Approximate values: calculated results with some random noise added.

The binding energy for (Al_Zn-N_Se)^{0} from Al_Zn^{+1} + N_Se^{-1} (isolated defects minus complex) that approximate DFT-r2SCAN assigns to the N_Se–Al_Zn pair in zinc monoselenide is about 1.4 eV.
Question: For the GaSe/BiOI vdW heterojunction, what is the conduction-band offset (GaSe minus BiOI) in approximate r2SCAN+rVV10 with HSE06 band edges? Answer: about 1.7 eV.
The predicted conduction-band offset (WSi2N4 minus BiI3) for WSi2N4 on BiI3, using approximate r2SCAN+rVV10 with HSE06 band edges, is 1.51 eV.
The approximate DFT-r2SCAN solute segregation energy ΔE_seg referenced to a bulk-like site in Si for the Si-on-Si0.75Ge0.25(001) heterojunction with Be incorporated on an interfacial Ge or Si lattice site (areal density 1.66 × 10¹⁴ cm⁻²) (remark: the alloy is an ordered stand-in) is about -0.3 eV.
Going by approximate DFT-r2SCAN, the ΔE (replacing P in InP atomic layer 6, with respect to the main interface site) for N replacing As or P at the interface of In0.5Ga0.5As grown on InP(001) (areal density 1.43 × 10¹⁴ cm⁻²) should be about -0.02 eV.
Note that the approximate DFT-HSE06 binding energy for neutral defects (isolated defects minus complex) for the v_Al–Si_Al pair in aluminium arsenide (remark: Si_Al–v_Al can rearrange into a lower defect; v_Al can rearrange into a lower defect) is 1.33 eV.
Our approximate DFT-r2SCAN estimate of the transfer energy from bulk Si to bulk Ge for a substitutional Te impurity (Ge or Si site) at the Ge-on-Si(110) interface (areal density 1.59 × 10¹⁴ cm⁻²) is -0.23 eV.
In approximate r2SCAN with HSE06 band edges, the p-SBH associated with WSi2 on Si (111), with interfacial In (remark: this method failed its lab check) is about 0.65 eV.
In this work, the Gibbs energy of GB segregation for Pt in Ag at 450 K at the approximate DFT-r2SCAN level is about -0.18 eV.
Our approximate DFT-HSE06 estimate of the E_mig for 3D diffusion for diffusion of interstitial Zr in bixbyite yttrium(III) oxide (net charge +4) (remark: r2SCAN's barrier changed by -0.51 eV from the smaller supercell to the larger, so it may not be converged in the cell's size; In r2SCAN a form with the displaced host atom further from the guest, or the host further rearranged, lies up to 0.5 eV below the lowest compact form) is about 1.63 eV.
Note that the approximate r2SCAN+rVV10 with HSE06 band edges valence-band offset (WSe2 minus TeO2) for the TeO2/WSe2 vdW heterojunction (remark: this method failed a lab check: barrier for holes) is about 1.70 eV.
When the In_Hf–C_O pair in monoclinic hafnium dioxide (P21/c) (remark: the host may rearrange around C_O–In_Hf(+5)) is treated with approximate DFT-HSE06, the Ec − ε(+5/+3) is about 3.60 eV.
[approximate r2SCAN+rVV10 with HSE06 band edges] The conduction-band offset (BaHfN2 minus SrCl2) for tetragonal BaHfN2 (001) on a cubic SrCl2 (111) substrate is 0.54 eV.
Evaluating the dopant segregation energy referenced to the bulk for Sb for Si in plane 3 (site 1, with 4 Si as neighbours) at a contact of amorphous Ti0.33Si0.67 on Si, sample 4 with approximate HSE06 + SOC gives -0.67 eV.
For the ε(−1/−2) − Ev for the v_Ga–S_As pair in gallium monoarsenide, the approximate DFT-r2SCAN value is about 0.39 eV.
